Machine-learning estimates, not calculations

PtSe₂(0001) on a NbTe₂(20-1) substrate | ML-estimated r2SCAN+rVV10 | work of interfacial separation: 0.41 J m⁻²
MnPt(101) on a NbBO₄(110) substrate | ML-estimated r2SCAN+rVV10 (remark: this method failed a lab check: work of separation) | work of interfacial separation: 1.68 J m⁻²